Machine-learning estimates, not calculations

crystal	space group	system	method	remark	result
beta-Ga2O3	-	first-neighbour pair formed by an extra Cu atom between lattice sites and Cr at an interstitial site	ML-predicted HSE06	shallow levels aren't counted	ε(+3/+2) − E_V 2.44 eV
monoclinic HfO2	-	extra Fe atom between lattice sites directly beside a single In atom replacing Hf	ML-estimated HSE06	shallow levels aren't counted	E(-1/-2) − E_VBM 5.49 eV
wurtzite GaN	P63mc	iodine atom occupying a nitrogen site paired with a V_Ga vacancy	ML-predicted HSE06	shallow levels aren't counted	transition level above valence band (0/-1) 1.83 eV
4H-SiC	P63mc	Al on Si's site next to vanadium (V, which isn't a vacancy) on C's site	estimated DFT-HSE06	shallow levels aren't counted	(+/0) CTL above the VBM 0.97 eV